ML estimates (not first-principles results).

IrSnVF6 (P1) was studied in ML-HSE06, where its high-frequency dielectric constant equals 3.39. Cd4Zn3Be2Sb6 (Pbcn) was studied in ML-r2SCANh, where its high-frequency dielectric constant equals 17.5. BeCd3S4 (I-42m) was studied in ML-HSE06, where its high-frequency dielectric constant equals 5.20. YGd2Eu3O9 (R-3) was studied in ML-r²SCAN, where its high-frequency dielectric constant equals 4.45. Within ML-HSE06, CaZnO2 (R-3m) is found to have a high-frequency dielectric constant of 3.50. Y6As3Rh3S7O14 (P21) was studied in ML-HSE06, where its high-frequency dielectric constant equals 5.16. VSc3O7 (Cmcm) was studied in ML-r²SCAN, where its r2SCAN-calculated ε_inf equals 6.17. Within ML-PBEsol+U, CaCdC2O6 (R-3) is found to have a high-frequency dielectric constant of 3.07.